{"compound": "lanthanum calcium aluminum silicide LaCa₂Al₂Si₂", "space_group": "R-3m, no. 166", "method": "ML-r2SCAN", "incompressibility [GPa]": 50.9}
{"compound": "NaCuTiS3", "space_group": "Pnma", "system": "Cl on S's site", "method": "ML-r²SCAN with HSE06 band edges", "remark": "further charges may be stable", "trap level Et − Ev (+1/0) [eV]": 0.73}
{"compound": "PbBi₆O₂₀P₄", "space_group": "P-1, no. 2", "method": "ML-HSE06", "remark": "without LO-TO splitting", "highest-frequency Γ mode without LO–TO splitting [1/cm]": 1087}
{"compound": "melt-quenched amorphous 73.4SiO₂·22.8B₂O₃·3.8Y₂O₃", "method": "ML-r²SCAN+rVV10", "remark": "a learned potential made the glass", "Young's modulus of elasticity [GPa]": 49.2}
{"compound": "Cs₂CdSe₂O₆", "space_group": "R-3m, no. 166", "method": "ML-r2SCAN", "average electron effective mass [mₑ]": 0.70}
{"compound": "Zr-Ni-Zn compound ZrNi₃Zn₂", "space_group": "P-3m1, no. 164", "method": "ML-r2SCAN", "rigidity modulus [GPa]": 39.2}
{"compound": "lithium gallium nitride LiGaN", "space_group": "Immm, no. 71", "system": "V_Ga[0] center, Ga-rich", "method": "ML-r²SCAN+rVV10", "defect formation energy [eV]": 3.60}
{"compound": "europium aluminum cobalt hydride Eu₄AlCoH₁₄", "space_group": "C2, no. 5", "method": "ML-r2SCAN", "plasma frequency ωp [eV]": 0.27}
{"compound": "CoGeIr₄PtRh", "space_group": "Cmmm, no. 65", "method": "ML-r2SCAN", "estimated electronic band gap [eV]": 0.00}
{"compound": "melt-quenched amorphous 44.3Ta₂O₅·24.5Bi₂O₃·19.8La₂O₃·11.3SiO₂", "method": "ML-r2SCAN", "remark": "a learned potential made the glass", "total dielectric constant (electronic + ionic)": 21.6}
{"compound": "lead cadmium selenide Pb₂CdSe₃", "space_group": "Cc, no. 9", "system": "Cd_Se center", "method": "ML-DD-RSH-CAM", "remark": "further charges may be stable", "trap level Et − Ev (+1/0) [eV]": 1.23}
{"compound": "KCu(CO3)2", "space_group": "R-3", "system": "(11-20) surface", "method": "ML-r²SCAN+rVV10", "IP [eV]": 6.79}